Estimated by a model fitted to DFT

{"compound": "Pnma PtGe(001)/C2/m Y2Si2O7(110) junction", "method": "surrogate r2SCAN+rVV10", "remark": "this method failed a lab check: work of separation", "work of separation (WoS) [J m⁻²]": 0.83}